# Neural-network predictions for possibly hypothetical materials

| formula | space group | method | remark | result |
|---|---|---|---|---|
| zinc germanium zirconium silicon oxide glass (Zn$_{0.42}$Ge$_{0.34}$Zr$_{0.13}$Si$_{0.11}$O$_{1.58}$) | - | ML-r2SCAN+rVV10 | a learned potential made the glass | average bond length d$_{avg}$ 1.92 Å |
| Hf3CAs | Cmcm | ML-r²SCAN | - | electronic density of states at the Fermi level N(E$_F$) 0.33 per eV per atom |
| Sr$_2$MgPN | P2$_1$/m | ML-r2SCAN+rVV10 | - | lateral contraction ratio ν 0.24 |
| La$_8$Po$_3$Te$_3$N$_4$ | P-62c | ML-r²SCAN | - | vibrational Helmholtz free energy at 200 K -1 meV per atom |
| ordered Li$_3$Al$_{0.5}$In$_{0.5}$AsN | Cm | ML-r²SCAN | - | estimated change in the smallest direct energy gap per unit volumetric strain -2.5 eV |
| CoAl$_2$F$_9$ | C2/m | ML-r2SCAN+U and HSE06 | - | highest longitudinal-optic (LO) polar mode frequency 796 cm^-1 |
| Y8P4Se3Po | R-3m | ML-r²SCAN | - | unscreened Drude plasma frequency ħω_p 3.6 eV |
| K$_4$Ho$_3$BiTe$_8$ | R-3m | ML-r2SCAN+rVV10 | - | cell volume per atom 35 Å³ per atom |
| CaRhAl11 | C2/m | ML-r²SCAN | - | universal anisotropy index A^U 0.3 |
| ScNbO$_4$ | Pnc2 | ML-r²SCAN | - | maximum phonon gap 6 cm^-1 |
| trigonal BaMg$_2$P$_2$(0001) on top of cubic MgSe$_2$(100) | - | ML-r2SCAN+rVV10 | - | shortest distance across the interface 2.5 Å |
| Hf$_3$Zn$_2$Ir | P4/mmm | ML-r²SCAN | - | relative change in magnetic moment per unit volumetric strain, (dM/M)/(dV/V) 2.0 |